These calculated values have been blurred a little, so none is exact.

System: a MgAl₂Se₄/germanium monosulfide heterobilayer; functional: approximate r2SCAN+rVV10 with HSE06 band edges; conduction band lineup (MgAl₂Se₄ measured from GeS): 0.43 eV.
With exchange and correlation described by approximate r2SCAN+rVV10 with HSE06 band edges, the conduction band lineup (MoS₂ measured from GaSe) for a molybdenum disulfide/gallium selenide heterobilayer is about -1.22 eV.
With approximate r2SCAN+rVV10 with HSE06 band edges, the conduction band lineup (WSeTe measured from MoSSe) for WSeTe on MoSSe is 0.27 eV.
Approximate r²SCAN interfacial segregation energy (Si bulk reference) for the Si₀.₅Ge₀.₅/Si(111) heterostructure with an interfacial Ge or Si atom replaced by Te (areal density 0.65 × 10¹⁴ cm⁻²) (remark: the alloy is an ordered stand-in): about 0.0 eV.
The metastable (3+/4+) transition level above the valence band for the complex formed by Lu replacing Hf and S replacing O in monoclinic hafnium oxide (P2₁/c) (remark: a level of Lu_Hf–S_O may be missing), according to approximate r²SCAN, is -0.4 eV.
Note that the approximate HSE (2−/1−) double acceptor level below the conduction band for Sb vacancy in zinc-blende GaSb (F-43m) (remark: v_Sb(-1) can rearrange into a lower defect; v_Sb(-2) can rearrange into a lower defect; v_Sb can rearrange into a lower defect; at or just beyond a band edge in HSE06) is -0.5 eV.
For the highest TS energy among impurity hops of vacancy-mediated Mo diffusion on the Au sublattice in fcc gold, approximate r²SCAN yields 1.2 eV.
For the E_m in the (0 0 1) plane of Ti migration by the interstitial mechanism in La2O3 (P-3m1, hexagonal, charge +2, unpaired electrons: 2) (remark: The lowest form's or the saddle's largest moves, in the smaller cell and then in HSE06, add up to over 0.8 Å, so HSE06's value is less sure), approximate HSE yields 1.1 eV.
